{"compound": "ZnCaO2", "space_group": "Pnma, no. 62", "method": "ML-r2SCAN", "hole effective mass [m₀]": 1.74}
{"compound": "BiSc3Ga4O12", "space_group": "C2/c, no. 15", "system": "(100) facet", "method": "ML-r2SCAN", "surface energy per unit area [J m-2]": 0.89}
{"compound": "CaHfO3/KTa0.25Sb0.75O3, (001) orientation, at the in-plane lattice constant of SrTiO3", "method": "an ML model of a dielectric-dependent hybrid+SOC", "remark": "this method failed a lab check", "CBM of the second layer relative to the first layer [eV]": -3.65}
{"compound": "GeSrOxNy glass (Ge:Sr = 67:33, O:N = 86:14)", "method": "ML-r2SCAN", "remark": "a learned potential made the glass", "estimated band gap including tail states [eV]": 3.00}